Predictions of a model fitted to DFT for known or invented materials (not calculations)

ML-HSE06 on a learned potential's paths predicts that sulfur vacancy diffusion in CsLiZnS2 in I-4m2 (ion charge: -2, path: the easiest) has a migration barrier of 0.99 eV.
ML-r²SCAN gives crystalline W3MoC4 on amorphous Al2O3 with 2 O/nm² between them (remark: a learned potential made the glass; this method failed a lab check) an effective work function of 4.99 eV.